Sn (tin) in R-3m, dilute Ag impurity by ML-r2SCAN+rVV10 → heat of solution ΔH_sol from the pure element 0.81 eV